compound & space group & system & theory & remark & ε(-/0) − Ev [eV] \\
\hline
ordered Mg₀.₂₅Cd₀.₇₅Se & P-43m & vanadium incorporated on the Mg sublattice & ML-r²SCAN+rVV10 with HSE06 band edges & further charges may be stable & 2.68 \\
InCdAsS & R3m & Mg incorporated on the In sublattice & ML-HSE & further charges may be stable & 0.02 \\
BiOF & P4/nmm & O on F's site & ML-DD-RSH-CAM & further charges may be stable & 1.53 \\
MgSrP₃O₂N₅ & P2₁/c & Li incorporated on the Sr sublattice & ML-DD-RSH-CAM & further charges may be stable & 1.40 \\
GaZnAgSe₃ & Cm & Ag vacancy & ML-HSE & further charges may be stable & 0.07 \\
CdGa4P4S & R3m & N on S's site & ML-r²SCAN with HSE06 band edges & further charges may be stable & 0.04 \\
WZn₂O₄ & C2/c & Zn vacancy & ML-r²SCAN with HSE06 band edges & further charges may be stable & 0.99 \\
ordered ZnSe₀.₂S₀.₈ & R3m & Se on the Zn site & ML-HSE & further charges may be stable & 1.84 \\